Surrogate-model predictions

Pnma NiSi(001) on P-6m2 WN(0001) by surrogate r2SCAN+rVV10 -> work of separation 4.95 J/m²
cubic Fe$_4$N (100)/tetragonal K$_2$HgO$_2$ (001) by surrogate r2SCAN+rVV10 (remark: this method failed a lab check: work of separation) -> work of separation 2.07 J/m²
orthorhombic BaPd (010)/trigonal SrMg$_2$Bi$_2$ (10$\bar{1}$1) by surrogate r2SCAN+rVV10 (remark: this method failed a lab check: work of separation) -> work of separation 0.8 J/m²
tetragonal NbAs (101)/tetragonal HfO$_2$ (101) by surrogate r2SCAN+rVV10 (remark: this method failed a lab check: work of separation) -> work of separation 1.53 J/m²
P63/mmc Os(0001) on I4/mmm In(101) by surrogate r2SCAN+rVV10 -> work of separation 3.11 J/m²
Rh(111) on CoSi2(110) (fluorite structure) by surrogate r2SCAN+rVV10 (remark: this method has passed no lab check, and failed one on pairs that react) -> work of separation 4.64 J/m²
cubic CaO (100)/rock-salt KI (100) by surrogate r2SCAN+rVV10 -> work of separation 0.28 J/m²
hexagonal TaB$_2$ (0001)/cubic NaCl (100) by surrogate r2SCAN+rVV10 (remark: this method failed a lab check: work of separation) -> work of separation 0.37 J/m²
cubic NiAl (110)/tetragonal ZnSiAs$_2$ (110) by surrogate r2SCAN+rVV10 (remark: this method failed a lab check: work of separation) -> work of separation 1.47 J/m²
fcc Al (110)/hexagonal Ti (10$\bar{1}$0) by surrogate r2SCAN+rVV10 -> work of separation 3.53 J/m²
P63mc AlN(11-20) on R-3m B(11-20) by surrogate r2SCAN+rVV10 -> work of separation 2.48 J/m²
Cmcm ZrSi2(021) on Pnma IrGe(011) by surrogate r2SCAN+rVV10 -> work of separation 2.73 J/m²
marcasite-type OsSb$_2$ (110)/perovskite GdGaO$_3$ (001) by surrogate r2SCAN+rVV10 -> work of separation 0.66 J/m²
Fm-3m Pt(111) on Pm-3m NbRh3(100) by surrogate r2SCAN+rVV10 -> work of separation 5.32 J/m²
tetragonal NbAs (001)/orthorhombic ScAlN$_2$ (110) [wurtzite (10-10)] by surrogate r2SCAN+rVV10 (remark: this method failed a lab check: work of separation) -> work of separation 2.87 J/m²
tetragonal ZnGeP$_2$ (110)/cubic ScPtSb (110) by surrogate r2SCAN+rVV10 -> work of separation 1.52 J/m²
film of Au (001) on YF$_3$ (010) by surrogate r2SCAN+rVV10 (remark: this method failed a lab check: a work of adhesion's change between two substrates) -> work of separation 0.39 J/m²
orthorhombic CrB (111)/tetragonal CuAl$_2$ (110) by surrogate r2SCAN+rVV10 -> work of separation 3.19 J/m²
orthorhombic Bi$_2$GeO$_5$ (110)/hexagonal LaSeF (10$\bar{1}$2) by surrogate r2SCAN+rVV10 -> work of separation 1.53 J/m²
tetragonal Ti$_4$O$_5$ (100)/cubic ScN (100) by surrogate r2SCAN+rVV10 (remark: this method failed a lab check: work of separation) -> work of separation 1.35 J/m²
hexagonal LiPd (10$\bar{1}$0)/orthorhombic VB (111) by surrogate r2SCAN+rVV10 -> work of separation 3.42 J/m²
tetragonal MoO$_2$ (100)/TiSi$_2$ (010) (Fddd) by surrogate r2SCAN+rVV10 -> work of separation 2.52 J/m²
rhombohedral Ni$_3$Se$_2$ (01$\bar{1}$2)/tetragonal InGaP$_2$ (100) [zincblende (110)] by surrogate r2SCAN+rVV10 (remark: this method failed a lab check: work of separation) -> work of separation 1.46 J/m²
bcc Na (100)/fcc Ni (111) by surrogate r2SCAN+rVV10 -> work of separation 1.4 J/m²
Pm-3m Ni3Si(100) on I41/amd YSi2(001) by surrogate r2SCAN+rVV10 -> work of separation 4.42 J/m²
C40 TaGe$_2$ (0001)/rhombohedral ZnSnF$_6$ (01$\bar{1}$2) by surrogate r2SCAN+rVV10 (remark: this method failed a lab check: work of separation) -> work of separation 1.02 J/m²
C49 ZrSi$_2$ (001)/β-Mo$_2$N (001) by surrogate r2SCAN+rVV10 -> work of separation 2.89 J/m²
hexagonal BaAg$_5$ (0001)/cubic ThN (111) by surrogate r2SCAN+rVV10 -> work of separation 2.33 J/m²
C15 YRh$_2$ (111)/hexagonal Ti$_2$AlC (0001) by surrogate r2SCAN+rVV10 -> work of separation 3.79 J/m²
P63/mmc Ta3AlC2(0001) on Cmcm LaRh(001) by surrogate r2SCAN+rVV10 -> work of separation 3.26 J/m²
R-3 Ba2BiSbO6(0001) on P63/mmc MoS2(0001) by surrogate r2SCAN+rVV10 -> work of separation 0.32 J/m²
film of V (110) on C49-type TiSi$_2$ (010) by surrogate r2SCAN+rVV10 (remark: this method has passed no lab check, and failed one on pairs that react) -> work of separation 5 J/m²